Estimates, from a fitted model

ML-estimated Debye temperature [K]:
As0.1Ta0.9 = 258
SrHg$_{0.9}$Sn$_{2.1}$ = 170
SnH$_4$(OF)$_2$ = 275
Al7PrPt3 = 358
LaCoSi$_3$ = 456
MgNbTiV = 325
Yb3Co29Si4B10 = 454
LaB$_2$Rh$_2$Si = 384